Task: estimate the ML model of a dielectric-dependent hybrid with spin–orbit coupling result for the interface of KNbO<sub>3</sub> with LaAl<sub>0.75</sub>Lu<sub>0.25</sub>O<sub>3</sub> on a (001) YLuO<sub>3</sub> substrate (remark: this method failed a lab check).
Answer: VBO (first layer relative to the second layer) 0.0 eV

Task: estimate the ML model of a dielectric-dependent hybrid with spin–orbit coupling result for the interface of Ba<sub>0.5</sub>Sr<sub>0.5</sub>Sn<sub>0.25</sub>Ge<sub>0.75</sub>O<sub>3</sub> with SrTiO<sub>3</sub> on a (001) LaScO<sub>3</sub> substrate (remark: this method failed a lab check).
Answer: VBO (first layer relative to the second layer) -0.2 eV

Task: estimate the ML model of a dielectric-dependent hybrid with spin–orbit coupling result for the interface of β-Al<sub>1.5</sub>In<sub>0.5</sub>O<sub>3</sub> with β-Al<sub>1.25</sub>Ga<sub>0.75</sub>O<sub>3</sub> on a (−201) β-Al<sub>1.5</sub>Cu<sub>0.5</sub>O<sub>3</sub> substrate (remark: this method failed a lab check).
Answer: VBO (first layer relative to the second layer) 0.3 eV

Task: estimate the ML model of a dielectric-dependent hybrid with spin–orbit coupling result for the interface of β-Al<sub>0.5</sub>In<sub>0.25</sub>Ga<sub>1.25</sub>O<sub>3</sub> with β-AlGaO<sub>3</sub> on a (001) β-Al<sub>0.75</sub>In<sub>0.25</sub>GaO<sub>3</sub> substrate (remark: this method failed a lab check).
Answer: VBO (first layer relative to the second layer) 0.2 eV